Estimated by a model fitted to DFT

{"formula": "ZnTe", "sg": "F-43m", "case": "Pt atom at an interstitial site, q = +1, zinc-blende", "xc": "surrogate r2SCAN", "long-range migration barrier [eV]": 0.39}
{"formula": "zinc-blende AlAs", "case": "Pd_int in the 0 charge state", "xc": "ML-r2SCAN", "diffusion barrier [eV]": 0.44}
{"formula": "Sc2O3", "case": "As_O–V_O pair [-1], bixbyite", "xc": "surrogate r2SCAN", "activation energy for migration [eV]": 3.67}
{"formula": "SiC", "sg": "F-43m", "case": "chlorine hopping via vacancies, 3C, on C's site, paired with a vacancy of C, charge -1", "xc": "surrogate HSE06", "migration barrier [eV]": 4.16}
{"formula": "zinc-blende ZnS", "case": "interstitial Si atoms in the -2 charge state", "xc": "surrogate r2SCAN", "diffusion barrier [eV]": 0.99}
{"formula": "TiO2", "sg": "I41/amd", "case": "Sb interstitial in charge state -1, anatase", "xc": "estimated r2SCAN", "migration barrier [eV]": 1.05}
{"formula": "SnO2", "case": "H interstitial in charge state -1, rutile", "xc": "estimated r2SCAN", "energy barrier for diffusion (excluding formation) [eV]": 0.72}
{"formula": "TiN", "sg": "Fm-3m", "case": "Sn hopping via vacancies, rock-salt, on N's site, paired with a vacancy of N", "xc": "ML-estimated r2SCAN", "hopping barrier for long-range diffusion [eV]": 3.93}
{"formula": "diamond", "case": "Sb_C with a neighbouring V_C with charge +1", "xc": "ML-predicted r2SCAN", "migration barrier [eV]": 10.17}
{"formula": "HfO2", "case": "N on O moving with a neighbouring V_O [-1], monoclinic", "xc": "ML-HSE06", "energy barrier for diffusion (excluding formation) [eV]": 3.14}
{"formula": "AlN", "sg": "P63mc", "case": "interstitial Co atom carrying total charge +2, wurtzite", "xc": "ML-HSE06", "energy barrier for diffusion (excluding formation) [eV]": 1.7}
{"formula": "ZnO", "case": "Si interstitial, q = +2, wurtzite", "xc": "ML-HSE06", "hopping barrier for long-range diffusion [eV]": 1.05}
{"formula": "Al2O3", "sg": "C2/m", "case": "interstitial I atom [+1], θ-phase", "xc": "ML-estimated HSE06", "energy barrier for diffusion (excluding formation) [eV]": 0.41}
{"formula": "CdTe", "sg": "F-43m", "case": "+2 state of interstitial Ta atoms, zinc-blende", "xc": "ML-r2SCAN", "energy barrier for diffusion (excluding formation) [eV]": 0.98}
{"formula": "ZrO2", "sg": "P42/nmc", "case": "Se migration by the vacancy mechanism, tetragonal, on O's site, paired with a vacancy of O, charge +2", "xc": "ML-r2SCAN", "kinetic barrier to long-range diffusion [eV]": 1.87}
{"formula": "Si", "sg": "Fd-3m", "case": "+1 state of diffusing Sc interstitials, diamond-cubic", "xc": "ML-r2SCAN", "migration barrier [eV]": 1.66}
{"formula": "orthorhombic Si2N2O", "case": "interstitial vanadium diffusion, q = 0", "xc": "ML-predicted DFT (r2SCAN)", "migration barrier [eV]": 0.63}
{"formula": "wurtzite GaN", "case": "Br in interstitial configuration with charge +3", "xc": "ML-predicted r2SCAN", "kinetic barrier to long-range diffusion [eV]": 1.44}
{"formula": "GaP", "sg": "F-43m", "case": "interstitially diffusing Zr in charge state +2, zinc-blende", "xc": "ML-predicted r2SCAN", "activation energy for migration [eV]": 1.74}
{"formula": "tantalum carbide (TaC)", "sg": "Fm-3m, #225", "case": "carbon-vacancy-assisted migration of carbon-site vanadium, rock-salt", "xc": "ML-predicted r2SCAN meta-GGA", "migration barrier [eV]": 4.27}
{"formula": "cuprite Cu2O", "case": "+3 state of Mo on interstitial sites", "xc": "ML-estimated r2SCAN", "rate-limiting migration barrier [eV]": 0.82}
{"formula": "In2O3", "sg": "Ia-3", "case": "Si migration by the vacancy mechanism, bixbyite, on O's site, paired with a vacancy of O, charge 0", "xc": "ML-predicted HSE06", "rate-limiting migration barrier [eV]": 2.46}
{"formula": "orthorhombic YF3", "case": "interstitial Sb, q = +5", "xc": "ML-r2SCAN", "activation energy for migration [eV]": 2.48}
{"formula": "SnO", "sg": "P4/nmm", "case": "In on interstitial sites, q = +1, tetragonal", "xc": "ML-HSE06", "diffusion barrier [eV]": 0.72}